{"formula": "(210) FeSi-type ZrSb surface", "xc": "ML-PBEsol", "WF [eV]": 4.1}
{"formula": "amorphous silicon aluminum niobium titanium oxynitride (Si0.72Al0.12Nb0.09Ti0.07O1.371N0.409)", "xc": "ML-HSE06", "remark": "a learned potential made the glass", "estimated energy gap including band tails [eV]": 3.3}
{"formula": "CaSrB8TeO6", "sg": "P-1", "xc": "ML-r2SCAN", "electron effective mass m* [mₑ]": 0.7}
{"formula": "Mo14TlBa7PO52", "sg": "P2_1", "xc": "ML-r2SCAN+U", "remark": "without LO-TO splitting", "highest-frequency Γ mode without LO–TO splitting [cm⁻¹]": 1013}
{"formula": "FeZr3Ti4", "sg": "Pmmm", "xc": "ML-r2SCAN", "B0 [GPa]": 102}
{"formula": "amorphous Ta0.63Si0.26Hf0.11O2.31", "xc": "ML-r2SCAN with HSE06's shift", "remark": "a learned potential made the glass; this method failed a lab check", "estimated Eg (Tauc) [eV]": 4.9}
{"formula": "amorphous HfO2 covered by largely disordered Cd, with 2 interfacial O atoms per nm²", "xc": "ML-r2SCAN", "remark": "a learned potential made the glass; this method failed a lab check", "effective metal work function [eV]": 4.7}
{"formula": "film of Pb(001) on Ti-terminated CaTiO3(010) (orthorhombic perovskite structure)", "xc": "ML-r2SCAN+rVV10", "remark": "this method failed a lab check", "work of separation [J/m^2]": 0.5}
{"formula": "amorphous Si80P12Al8 oxide", "xc": "ML-r2SCAN", "remark": "a learned potential made the glass", "εs": 4.0}
{"formula": "Mg2Rb3KSi2O8", "sg": "I-4", "xc": "ML-HSE06", "estimated band gap [eV]": 5.7}
{"formula": "amorphous silicon aluminum boron oxynitride (Si0.65Al0.29B0.06O1.282N0.362)", "xc": "ML-r2SCAN", "remark": "a learned potential made the glass", "εs": 5.8}
{"formula": "ReZn3SrBN6", "sg": "P2_1", "xc": "ML-r2SCAN", "E_form [eV per atom]": -0.5}
{"formula": "amorphous Si0.6Al0.4O1.8/WS2 monolayer stack", "xc": "ML-r2SCAN with hybrid band edges", "remark": "a learned potential made the glass; this method failed a lab check", "electron tunneling barrier [eV]": 2.3}
{"formula": "amorphous Zr0.4Ta0.3Te0.17Nb0.13O2.21", "xc": "ML-r2SCAN+rVV10", "remark": "a learned potential made the glass", "Young's modulus [GPa]": 91}
{"formula": "Ta4GeC2N", "sg": "P-6m2", "xc": "ML-r2SCAN", "B0 [GPa]": 268}
{"formula": "Sn3Ca2BaTe6", "sg": "P-3m1", "xc": "ML-r2SCAN", "electronic dielectric permittivity εel (r2SCAN meta-GGA)": 11}
{"formula": "(010) Cu5Co3Ca2 surface", "sg": "C2/c", "xc": "an ML model of the study of adsorption in HSE06+D4 (starting from r2SCAN's structures)", "H* adsorption energy ΔE_ads (hybrid DFT, HSE06+D4) [eV]": -0.8}
{"formula": "(10-10) Ga5Ta2 surface", "sg": "P6_3/mmc", "xc": "ML-r2SCAN", "E_surf [J/m^2]": 1.3}
{"formula": "V3Ge4As4RhPb5", "sg": "P2_1/m", "xc": "ML-HSE06", "estimated band gap [eV]": 0.0}
{"formula": "amorphous B56Si22Al18P4 oxide", "xc": "ML-r2SCAN+rVV10", "remark": "a learned potential made the glass", "density ρ [g cm⁻³]": 2.1}
{"formula": "Ni with Bi in solid solution (700 K)", "xc": "ML-r2SCAN", "grain boundary segregation free energy [eV]": -1.1}
{"formula": "amorphous Si51Mo49 oxide", "xc": "ML-r2SCAN+rVV10", "remark": "a learned potential made the glass", "per-atom formation energy [eV per atom]": -2.6}
{"formula": "amorphous As oxynitride with 28% N", "xc": "ML-r2SCAN", "remark": "a learned potential made the glass", "estimated energy gap including band tails [eV]": 2.4}
{"formula": "Mg5ScBa5LiO12", "sg": "I-4m2", "xc": "ML-HSE06", "estimated band gap [eV]": 4.4}
{"formula": "LaMg4Si2", "sg": "P42/mnm", "case": "Mg migration by the vacancy mechanism, path: the easiest", "xc": "ML-r2SCAN on a learned potential's paths", "migration barrier Em [eV]": 0.5}
{"formula": "AgBO2 (silver metaborate)", "sg": "Cc", "case": "beryllium at the boron position (Be_B)", "xc": "an ML model of the study of a defect (r2SCAN, against HSE06's band edges)", "remark": "further charges may be stable", "defect formation energy for a midgap Fermi level, minimized over the allowed atomic chemical potentials [eV]": 0.1}
{"formula": "Tl6TiGe2O9", "sg": "P1", "xc": "ML-HSE06", "estimated band gap [eV]": 2.9}
{"formula": "Cmcm BaPdS2(110) on I-42d CuInSe2(110), fit 2", "xc": "ML-r2SCAN+rVV10 with HSE06 band edges", "valence-band offset (film minus the substrate) [eV]": -0.3}
{"formula": "NaFeS2", "sg": "I4/mcm", "case": "Na on Fe's site, in the growth that favours it most", "xc": "ML-r2SCAN with HSE06 band edges", "remark": "further charges may be stable", "ΔHf (EF = E_VBM + Eg/2) [eV]": 2.1}
{"formula": "GaSb/In0.125Al0.125Ga0.75Sb, strained to GaAs0.125Sb0.875 (110)", "xc": "ML-HSE06 with spin–orbit coupling", "remark": "this method failed a lab check", "valence-band offset (first layer minus the second layer) [eV]": 0.0}
{"formula": "ZrTe(10-11)/BaZrO3(100) stack", "xc": "ML-r2SCAN+rVV10 with HSE06 band edges", "remark": "this method failed a lab check", "n-type Schottky barrier height [eV]": 0.5}
{"formula": "TaPt on amorphous HfSiO4", "xc": "ML-r2SCAN", "remark": "a learned potential made the glass", "W_sep (unrelaxed) [J/m^2]": 1.6}